Estimates, from a fitted model

Columns: ML-estimated energy gap [electron-volts]; ML-estimated melting point T_m [K]; ML-estimated formation enthalpy [eV/atom]; ML-estimated volume per atom [Å³]; ML-estimated θ_D [K]
Ba3SnSb2Se7.68O0.32 is 1.09 1119 -1.22 30 180
TaAgTe2O7 is 3.41 1206 -1.62 14.4 300
BaFeAs2O7 [P-1] is 2.73 1333 -1.97 14.1 330
AgCoSe2 is 0.42 1083 -0.29 19.0 210
RbYbI3 is 2.42 938 -1.76 43 120
Na2SrSiS4 is 4.33 1353 -1.56 23 300
Cs2.85Rb0.15Bi2Br9 is 2.61 922 -1.37 39 120
Na0.5Sn0.08Ge0.92Pb1.75S4 is 2.02 1008 -0.59 25 190
Li0.28TiCu1.72TeO6 is 2.54 1300 -1.73 12.4 390
Na2Gd2Sb2Se9 is 1.24 1053 -1.06 26 190
RbY2Ag3Te5 is 1.29 1231 -1.00 30 170
Re0.15Mo0.85O3 is 2.21 990 -1.89 14.4 330
Ga2Zn(GeSe3)2 is 2.03 979 -0.58 25 220
Sc0.97AgSn0.03Se2 is 1.30 1394 -1.21 22 220
Tl3B2PtN2Cl5 is 2.37 715 -0.80 23 140
KEu(MoO4)2 is 3.31 1366 -2.53 15.1 310
Ag2GeO3 is 1.96 1026 -1.01 14.3 230
Al0.5Ga0.5Sb is 1.20 1034 -0.25 29 280
La1.11Ti0.89O2.28N0.66 is 2.46 2180 -3.18 12.8 470
Li4Zr2PdSe8 is 0.93 1199 -1.29 21 240
MnAsS3 [C2/m] is 2.05 942 -0.53 21 250
CdCr1.84Al0.16Se4 is 1.28 1439 -0.75 22 230
Li6Al4Se9 is 3.94 1206 -1.30 22 270
La4Cl5O4 is 5.50 1762 -3.47 20 300
RbLaSiS4 is 3.91 1363 -1.72 26 230
Cd0.12Hg2.88S2Cl2 is 2.69 720 -0.55 25 130
Sr2BeSb2 is 0.96 1443 -0.83 30 240
Sc6SeO12 is 4.44 2060 -3.30 11.2 610
Ba3F3BiS3 is 1.92 1411 -2.67 24 240
Dy2GeO5 is 5.37 2158 -3.26 13.9 380
NaPS10Ta2 is 1.95 984 -0.77 23 200